Calculated results with some random noise added

| compound | space group | case | method | remark | result |
|---|---|---|---|---|---|
| hexagonal La2O3 | P-3m1 | Ge on La's site next to Ge on La's site | approximate HSE | - | Eb for Ge_{La}[-1] + Ge_{La}[-1] -> (Ge_{La}-Ge_{La})[-2] (positive if bound) 0.37 eV |
| wurtzite aluminium nitride | - | Zn–Li complex (ZnAl–LiAl) | approximate HSE | - | Eb for Li_{Al}[-1] + Zn_{Al}[-1] -> (Li_{Al}-Zn_{Al})[-2] (positive if bound) -0.51 eV |
| bixbyite In2O3 | Ia-3 | Mo on In's site next to N on O's site | approximate HSE | - | Eb for Mo_{In}[+2] + N_{O}[-1] -> (Mo_{In}-N_{O})[+1] (positive if bound) 1.85 eV |
| monoclinic hafnium(IV) oxide | - | Zr–Sr complex (ZrHf–SrHf) | approximate HSE | the host may rearrange around Sr_Hf–Zr_Hf(+2); the host may rearrange around Sr_Hf(+2) | Eb for Sr_{Hf}[+2] + Zr_{Hf}[0] -> (Sr_{Hf}-Zr_{Hf})[+2] (positive if bound) -0.48 eV |